Estimates, from a fitted model

For each compound: ML-estimated heat conductivity [W/(cm K)]; ML-estimated Hill shear modulus [GPa]; ML-estimated formation enthalpy [eV per atom]
Na<sub>5</sub>ReN<sub>4</sub> | 0.0355, 23.3, -0.39
thionyl fluoride | 0.0144, 3.64, -1.56
Tl<sub>0.94</sub>Mo<sub>0.9</sub>Yb<sub>2.1</sub>Se<sub>3</sub> | 0.0109, 24.7, -1.29
Sr<sub>3</sub>GaSe<sub>4</sub>Cl | 0.0082, 21.8, -1.95
Li<sub>3</sub>Ag<sub>2</sub>Bi<sub>3</sub>Te<sub>7</sub> | 0.0053, 14.6, -0.43
Mg<sub>0.4</sub>Ca<sub>1.6</sub>Bi | 0.0164, 25.7, -0.84
Nb0.39Ti0.61Se2 | 0.0275, 24.6, -1.10
Ta0.96Nb0.04PSe | 0.056, 68, -0.79
Zr<sub>6</sub>Si<sub>2</sub>Ge<sub>0.4</sub>B<sub>0.6</sub> | 0.171, 85, -0.79
SrMgSiS<sub>4</sub> | 0.0148, 23.5, -1.61
Ce<sub>0.33</sub>Nd<sub>0.67</sub>Cd<sub>0.7</sub>Sb<sub>2</sub> | 0.056, 29.0, -0.83
Ho3AsO7 | 0.0194, 72, -3.27
P2<sub>1</sub>/m Cu<sub>3</sub>SnGe<sub>7</sub> | 0.242, 40.1, 0.01
P4/nmm CsBiSO | 0.0076, 12.0, -1.16
CuSbH<sub>6</sub>NO<sub>5</sub> | 0.0110, 13.8, -0.91
AlSiTe<sub>3</sub> | 0.0124, 16.2, -0.37